Approximate values: calculated results with some random noise added.

If you need the lowest energy found relative to the nearest pair (charge +3, 4.73 Å apart) for a pair made of the oxygen vacancy and a substitutional lanthanum impurity at the strontium site (V_O–La_Sr) in tetragonal TiSrO₃ (I4/mcm) (remark: sensitive to the host's soft mode; the perfect host can distort, which the reference lacks), approximate r²SCAN gives 0.09 eV.
The approximate r²SCAN result for the lowest energy found relative to the nearest pair (charge +2, 4.36 Å apart) of a pair made of a substitutional chlorine impurity at the carbon site and a substitutional boron impurity at the carbon site (Cl_C–B_C) in 4H-SiC is 0.3 eV.
Based on approximate r²SCAN, the lowest energy found relative to the nearest pair (charge 0, 4.48 Å apart) for a pair made of a substitutional nitrogen impurity at the oxygen site and a substitutional fluorine impurity at the oxygen site (N_O–F_O) in C-type Sc₂O₃ is estimated at about 0.28 eV.
Question: For a pair made of a substitutional yttrium impurity at the hafnium site and a substitutional fluorine impurity at the oxygen site (Y_Hf–F_O) in ZrHfO₄ (Pc, ordered mixed crystal), what is the lowest energy found relative to the nearest pair (charge 0, 4.74 Å apart) in approximate r²SCAN? Answer: 0.15 eV.
Modelling a pair made of a silicon vacancy and a substitutional nitrogen dopant (V_Si–N_Si) in Si with approximate r²SCAN, one finds that the lowest energy found relative to the nearest pair (charge +1, 5.45 Å apart) is about 2.16 eV.
The approximate r²SCAN prediction for the lowest energy found relative to the nearest pair (charge 0, 3.96 Å apart) of a pair made of the tungsten vacancy and a substitutional oxygen impurity at the sulfur site (V_W–O_S) in 2H-WS₂ (P6₃/mmc) is about 0.73 eV.
In this work, the lowest energy found relative to the nearest pair (charge -1, 3.85 Å apart) for In on Si's site next to Sn on Si's site in diamond cubic Si (Fd-3m) at the approximate r²SCAN level is about -0.4 eV.
When a pair made of a substitutional indium impurity at the hafnium site and a substitutional carbon impurity at the oxygen site (In_Hf–C_O) in baddeleyite-type HfO₂ is treated with approximate r²SCAN, the lowest energy found relative to the nearest pair (charge -3, 4.24 Å apart) is 0.26 eV.
For reference, the approximate r²SCAN lowest energy found relative to the nearest pair (charge +1, 3.96 Å apart) for La on Zr's site next to a vacancy of O in monoclinic ZrO2 (P21/c) is 0.9 eV.
System: Al on Zn's site next to N on O's site in wurtzite ZnO (P63mc); functional: approximate r²SCAN; lowest energy found relative to the nearest pair (charge 0, 3.79 Å apart): about 0.01 eV.
Within the approximate r²SCAN approximation, the lowest energy found relative to the nearest pair (charge 0, 4.31 Å apart) for a pair made of a substitutional zinc impurity at the indium site and a substitutional fluorine impurity at the oxygen site (Zn_In–F_O) in c-In₂O₃ takes the value about 0.5 eV.
We consider F on O's site next to Si on Ga's site in InGaZnO4 (P2/m, an ordered alloy), for which the approximate r²SCAN lowest energy found relative to the nearest pair (charge +2, 3.92 Å apart) is about 0.1 eV.
We consider B on Si's site next to O on N's site in Si2N2O (Cmc21), for which the approximate r²SCAN lowest energy found relative to the nearest pair (charge 0, 3.89 Å apart) is 1.32 eV.
For the lowest energy found relative to the nearest pair (charge +2, 5.13 Å apart) for a pair made of a substitutional hafnium impurity at the indium site and a substitutional hafnium impurity at the indium site (Hf_In–Hf_In) in bixbyite In₂O₃ (Ia3̄), the approximate r²SCAN value is about 0.3 eV.
According to approximate r²SCAN, the lowest energy found relative to the nearest pair (charge -1, 3.96 Å apart) for a pair made of a substitutional strontium impurity at the zirconium site and a substitutional fluorine impurity at the oxygen site (Sr_Zr–F_O) in monoclinic ZrO₂ (P2₁/c) equals 0.7 eV.
The value we adopt for the approximate r²SCAN lowest energy found relative to the nearest pair (charge -2, 4.34 Å apart) of B on Si's site next to N on O's site in HfSiO4 (I41/amd) is about -0.41 eV.
As for a pair made of a substitutional titanium impurity at the silicon site and a substitutional phosphorus impurity at the silicon site (Ti_Si–P_Si) in β-Si₃N₄, the lowest energy found relative to the nearest pair (charge +1, 3.89 Å apart) with approximate r²SCAN comes out at about 0.20 eV.
